compound	space group	theory	hole density of states mass [m_e]
Cd2K11Sb5	P-1	ML-r²SCAN+rVV10	6.6
KBr2	C2/m	ML-r²SCAN+rVV10	5.9
Ir3AcBa4O12	C2/m	ML-r2SCAN	6.7
KH3F4	R-3c	ML-r2SCAN	23.2
NaYP2O7	C2/c	ML-r2SCAN	5.9
PrCsSiTe4	P2_12_12_1	ML-r²SCAN+rVV10	1.47
Sr5P4	Cmce	ML-r²SCAN+rVV10	1.04
PtK2P2	Fmmm	ML-r²SCAN+rVV10	1.22